formula  theory  remark  ideal work of separation (W_sep) [J m⁻²]
I4₁/amd YVO₄(100)/Pnma Sn₂S₃(001) stack  ML-r2SCAN+rVV10  this method failed a lab check  0.37
Fm-3m Al(100) on P4/mbm Nb3Si2(110)  ML-r2SCAN+rVV10  this method failed a lab check  3.57
Im3̄m Li(110)/R3̄m PtCoO₂(011̄2) stack  ML-r2SCAN+rVV10  this method failed a lab check  2.65
Fddd RuGa₂(010)/Fm3̄m TiN(100) stack, coincidence cell 2  ML-r2SCAN+rVV10  this method failed a lab check  1.66
P63/mmc TiSe(10-10) on Fm-3m MgS(100), fit 2  ML-r2SCAN+rVV10  this method failed a lab check  0.32
P3̄m1 Ti₂O(011̄1)/P4/mmm NbRu(111) stack  ML-r2SCAN+rVV10  this method failed a lab check  4.13
P4/nmm BaHfN₂(001)/Fm3̄m TaN(100) stack  ML-r2SCAN+rVV10  this method failed a lab check  0.71
P6₃mc MoN(101̄0)/P4₂/mnm MgF₂(100) stack, coincidence cell 2  ML-r2SCAN+rVV10  this method failed a lab check  1.03
I4̄2d CuGaS₂(110)/Pnma Sr₂Sn(001) stack  ML-r2SCAN+rVV10  this method failed a lab check  1.17
Fm3̄m LuN(100)/Pm3̄m KMgH₃(110) stack  ML-r2SCAN+rVV10  this method failed a lab check  0.72
P3̄1m PbSb₂O₆(101̄1)/P4̄m2 AlInAs₂(112) [zincblende (110)] stack  ML-r2SCAN+rVV10  this method failed a lab check  1.26
P4̄3m Cu₃NbS₄(100)/Pnnm InS(100) stack, coincidence cell 3  ML-r2SCAN+rVV10  this method failed a lab check  0.56
P6₃/mmc SrAgP(101̄0)/P3̄m1 SnSe₂(0001) stack  ML-r2SCAN+rVV10  this method failed a lab check  0.64
P63/mmc Mg(10-10) on Fm-3m Ag(110)  ML-r2SCAN+rVV10  this method failed a lab check  1.93
Fm3̄m AgBr(111)/I4/mcm CuAl₂(211) stack  ML-r2SCAN+rVV10  this method failed a lab check  1.35
P63/mmc Sr(10-10) on I-42d CuPN2(101)  ML-r2SCAN+rVV10  this method failed a lab check  3.04
Fm-3m ThN(111) on Cmc21 Ag2GeS3(010)  ML-r2SCAN+rVV10  this method failed a lab check  3.23
Pnma Pd₃B(001)/Cmcm TiSi₂(010) stack  ML-r2SCAN+rVV10  this method failed a lab check  3.53
Fd3̄m LiZn(111)/I4̄2d CuBSe₂(101) stack  ML-r2SCAN+rVV10  this method failed a lab check  1.33
R3̄m MgB₉N(0001)/I4/m Ga₂Te₅(121) stack  ML-r2SCAN+rVV10  this method failed a lab check  1.41
F4̄3m InP(110)/Pnnm FeP₂(010) stack  ML-r2SCAN+rVV10  this method failed a lab check  1.28
P4/nmm NdSF(001)/P6₃/mmc WSe₂(0001) stack  ML-r2SCAN+rVV10  this method failed a lab check  0.30
Pmmn TaNi₃(001)/P4/mmm PdHg(101) stack  ML-r2SCAN+rVV10  this method failed a lab check  3.07
P4₂/mnm MnO₂(100)/I4̄2d CuGaS₂(110) stack  ML-r2SCAN+rVV10  this method failed a lab check  0.94